Sr2CdUS6 in P21/c / ML-r2SCAN shifted to the HSE06 gap + spin-orbit coupling / estimated optical absorption onset relative to Eg 0.15 eV
BaUF6 in P31m / ML-r2SCAN+U / maximum on-site magnetic moment 1.8 μB
amorphous Ta81N19 / ML-r²SCAN (remark: a learned potential made the glass) / mean coordination number ⟨r⟩ 11
Ca5Tl2 in R-3m / ML-r²SCAN / interband contribution to ε2 at 0.5 eV 18